Output of a DFT surrogate for known or invented materials

Crystal & Symmetry & Theory & Intrinsic resistivity at 300 K [μΩ-cm] \\
\hline
ZnGaMg2Li4 & No. 115 & ML-DFT-r2SCAN & 8 \\
Sn2Ag2Sc2La & No. 166 & ML-DFT-r2SCAN & 62 \\
Ca2GeN2 & P-31m & ML-DFT-r2SCAN & 49 \\
Sc4Se3S & Cmmm & ML-DFT-r2SCAN & 58 \\
Sc6RuN4 & I4/mmm & ML-DFT-r2SCAN & 21 \\
Al3IrTa2 & No. 194 & ML-DFT-r2SCAN & 41 \\
Sn2AgAs3 & No. 164 & ML-DFT-r2SCAN & 36 \\
MnRhY & No. 189 & ML-DFT-r2SCAN & 72 \\
FeMnCaGe2 & No. 119 & ML-DFT-r2SCAN & 73 \\
Cr3Zr9C2N6 & No. 146 & ML-DFT-r2SCAN & 87 \\
Ir3Zr8N7O9 & No. 42 & ML-DFT-r2SCAN & 45 \\
Cu6Si2BPtAu4 & No. 164 & ML-DFT-r2SCAN & 16 \\
Al6SmGe3C2 & No. 164 & ML-DFT-PBEsol & 31 \\
Ga2Ti4C & No. 55 & ML-DFT-r2SCAN & 70 \\
CuAuBi & I-42m & ML-DFT-r2SCAN & 23 \\
Cu6Al4YTe3 & No. 160 & ML-DFT-r2SCAN & 29 \\
Pa6Sc3Si8C6 & No. 43 & ML-DFT-PBEsol & 109 \\
Zr9C & No. 194 & ML-DFT-PBEsol & 129 \\
CoZrGe2 & No. 129 & ML-DFT-r2SCAN & 29 \\
MgPdTe2 & No. 194 & ML-DFT-PBEsol & 54 \\
ScMg3C & No. 221 & ML-DFT-r2SCAN & 16 \\
Sc3SiN & No. 127 & ML-DFT-r2SCAN & 53 \\
SnGa8Ca4Ge7 & No. 3 & ML-PBEsol with spin–orbit coupling & 66 \\
CuCa2C2 & No. 139 & ML-DFT-r2SCAN & 23 \\